In0.1875Ga0.8125As/In0.5Ga0.5As on GaAs(110) | ML-HSE06+SOC (remark: this method failed a lab check) | band offset CBM(In0.5Ga0.5As) − CBM(In0.1875Ga0.8125As): -0.13 eV